## amorphous As29Ge10Si8Te53
ML-r2SCAN+D3 results
remark: a learned potential made the glass
formation energy: 0.08 eV/atom

## a-Al$_{2}$O$_{3}$-SiO$_{2}$-Y$_{2}$O$_{3}$ (molar ratio 65:29.1:6)
ML-DFT (r2SCAN) results
remark: a learned potential made the glass
formation energy: -3.14 eV/atom

## a-Al$_{0.91}$Sr$_{0.09}$O$_{0.95}$N$_{0.33}$
ML-DFT (r2SCAN) results
remark: a learned potential made the glass
formation energy: -2.59 eV/atom

## amorphous Al59Y23Ta18 oxynitride with 26% N
ML-DFT (r2SCAN) results
remark: a learned potential made the glass
formation energy: -2.70 eV/atom

## a-Ge$_{38}$Se$_{34}$As$_{16}$S$_{12}$
ML-r2SCAN+D3 results
remark: a learned potential made the glass
formation energy: -0.10 eV/atom

## a-Si$_{55}$S$_{36}$Ga$_{9}$
ML-r2SCAN+D3 results
remark: a learned potential made the glass
formation energy: -0.36 eV/atom

## a-As$_{46}$Se$_{28}$Te$_{19}$S$_{7}$
ML-r2SCAN+D3 results
remark: a learned potential made the glass
formation energy: 0.03 eV/atom

## a-S$_{31}$Ga$_{26}$Si$_{24}$Ge$_{19}$
ML-r2SCAN+D3 results
remark: a learned potential made the glass
formation energy: -0.32 eV/atom